Estimates from a network trained on simulations for materials that may not exist (not first-principles results)

Calculations on Sr2TeRh4Sb3 (P-4m2) with ML-r²SCAN yield an imaginary dielectric function ε2(633 nm) of 10.8. Calculations on In8Pt3Sr3 (#166) with ML-r²SCAN yield an imaginary dielectric function ε2(633 nm) of 18.9. With ML-r²SCAN, we obtain for RhYZn6 (C2/m) an imaginary dielectric function ε2(633 nm) of 17.0. With ML-r²SCAN, we obtain for Au2CdSnSr (#119) an imaginary dielectric function ε2(633 nm) of 18.9. With ML-r²SCAN, we obtain for MgPt7As2Te2 (I4/mmm) an imaginary dielectric function ε2(633 nm) of 25.5. Calculations on AsIn2PdPtSb2 (#194) with ML-r²SCAN yield an imaginary dielectric function ε2(633 nm) of 27.1. Calculations on Sr3UCd2Sb6 (C2/m) with ML-r²SCAN+rVV10 yield an imaginary dielectric function ε2(633 nm) of 11.7. Calculations on NS2Ta2 (#166) with ML-r²SCAN+rVV10 yield an imaginary dielectric function ε2(633 nm) of 8.1.